At the ML-r2SCAN shifted to the HSE06 gap level, Hf2ScK3O7 in P6_3/mmc shows an α_dir(589 nm) of 0.0 per μm.